Machine-learning estimates, not calculations

surrogate r2SCAN+rVV10 gives Cmcm Nb2B3(010) on Pnma NiSi(001) a work of separation of 3.97 J/m².

surrogate r2SCAN+rVV10 predicts that perovskite Ti3AlC (110) deposited on tetragonal V3B2 (201) has a work of separation of 4.84 J/m².

surrogate r2SCAN+rVV10 predicts that hexagonal molybdenum disulfide (0001) deposited on hexagonal aluminum nitride (11-20) has a work of separation of 0.4 J/m².

surrogate r2SCAN+rVV10 gives cubic hafnium nitride (100) deposited on orthorhombic barium titanate (010) (remark: this method failed a lab check: work of separation) a work of separation of 1.94 J/m².

surrogate r2SCAN+rVV10 predicts that trigonal titanium ditelluride (0001) deposited on hexagonal dihafnium sulfide (0001) has a work of separation of 2 J/m².

surrogate r2SCAN+rVV10 predicts that B27-TiB (001) deposited on cubic nickel monoaluminide (110) has a work of separation of 3.54 J/m².

surrogate r2SCAN+rVV10 gives Fm-3m Co(110) on Pm-3m BaNbO3(110) a work of separation of 1.96 J/m².

surrogate r2SCAN+rVV10 predicts that P-6m2 WC(10-10) on P6/mmm NbAu2(11-20) has a work of separation of 3.97 J/m².

surrogate r2SCAN+rVV10 predicts that cubic CoGa (110) deposited on orthorhombic yttrium monosilicide (010) has a work of separation of 2.35 J/m².

surrogate r2SCAN+rVV10 gives hexagonal iron monostannide (20-21) deposited on cubic aluminum phosphide (110) (remark: this method failed a lab check: work of separation) a work of separation of 1.16 J/m².

surrogate r2SCAN+rVV10 predicts that hexagonal Ta2GaC (0001) deposited on orthorhombic strontium bismuth tantalate (100) (remark: this method failed a lab check: work of separation) has a work of separation of 4.02 J/m².

surrogate r2SCAN+rVV10 gives cubic YMg (100) deposited on tetragonal zirconium monosulfide (001) a work of separation of 1.54 J/m².

surrogate r2SCAN+rVV10 gives hexagonal carbon (0001) deposited on orthorhombic Ba2ZnAs2 (010) (remark: this method failed a lab check: work of separation) a work of separation of 0.37 J/m².

surrogate r2SCAN+rVV10 predicts that L12 VRh3 (100) deposited on monoclinic Pd7Se2 (001) has a work of separation of 4.03 J/m².

surrogate r2SCAN+rVV10 predicts that the cobalt monosilicide (110)–lithium (110) interface (remark: this method has passed no lab check, and failed one on pairs that react) has a work of separation of 2.25 J/m².

surrogate r2SCAN+rVV10 gives hexagonal Sc5Ge3 (0001) deposited on orthorhombic barium zinc oxysulfide (011) (remark: this method failed a lab check: work of separation) a work of separation of 1.92 J/m².